Estimated by a model fitted to DFT

| Crystal | Space group | System | Method | Result |
|---|---|---|---|---|
| 3C-SiC | F-43m | substitutional boron on the silicon sublattice paired with a lithium interstitial | estimated HSE06 | binding energy (positive if they attract) (B_Si(-1) + Li_i(+1) → B_Si–Li_i(0)) 1.03 eV |
| monoclinic HfO2 | - | Si at a site normally held by Hf next to Fe substituting for Hf | surrogate HSE06 | association energy for Fe_Hf(-1) + Si_Hf(0) → Fe_Hf–Si_Hf(-1) 0.31 eV |